Machine-learning estimates (not simulated directly)

Task: estimate the ML-r2SCAN+rVV10 result for ML PtS2 supported on ZrSiS.
Answer: unrelaxed separation energy per unit area 0.28 J/m²

Q: What does ML-r²SCAN give for Nb2Ni4O9(101) (Pbcn)?
A: The surface energy is 1.29 J/m².